Predictions of a model fitted to DFT (not first-principles results)

compound & symmetry & case & theory & defect formation energy [eV] \\
\hline
Te3Mo2As2S & C2/c & neutral As vacancy, As-rich & ML-DFT-r2SCAN & 1.93 \\
YSbO4 & No. 15 & neutral V_{O} defect, O-rich chemical potentials & ML-DFT-r2SCAN & 3.26 \\
LaNi2Ge2 & I4/mmm & neutral La vacancy, La-rich & ML-DFT-r2SCAN & 4.68 \\
Sr2YCoO5 & No. 2 & neutral V_{Y} defect, Y-rich chemical potentials & ML-r2SCAN+U & 12.03 \\
Ba12Fe7WO28 & No. 99 & neutral V_{O} defect, O-rich chemical potentials & ML-r2SCAN+U & 0.58 \\
RbCuMgSiTe4 & I-4 & neutral Rb vacancy, Rb-rich & ML-r2SCAN+rVV10 & 2.75 \\
HoFeC2 & No. 38 & neutral V_{Fe} defect, Fe-rich chemical potentials & ML-DFT-r2SCAN & 1.24 \\
SnSb2Te4 & R-3m & neutral Sn vacancy, Sn-rich & ML-r2SCAN+rVV10 & 0.39 \\
La2HgRhO6 & No. 1 & neutral V_{O} defect, O-rich chemical potentials & ML-DFT-r2SCAN & 2.11 \\
Mg14BePdO16 & No. 123 & neutral V_{Be} defect, Be-rich chemical potentials & ML-r2SCAN+U & 4.78 \\
VFeSb & R-3m & neutral Fe vacancy, Fe-rich & ML-r2SCAN+rVV10 & 0.60 \\
La2Au12Mn7 & P-3 & neutral Mn vacancy, Mn-rich & ML-DFT-r2SCAN & 0.94 \\
GeAl & No. 221 & neutral V_{Ge} defect, Ge-rich chemical potentials & ML-DFT-r2SCAN & -0.19 \\
Y2CN & No. 63 & neutral V_{C} defect, C-rich chemical potentials & ML-DFT-r2SCAN & 0.84 \\
Sr2FeF7 & No. 14 & neutral V_{Sr} defect, Sr-rich chemical potentials & ML-DFT-r2SCAN & 13.58 \\
TaN & No. 225 & neutral V_{N} defect, N-rich chemical potentials & ML-DFT-r2SCAN & 0.88 \\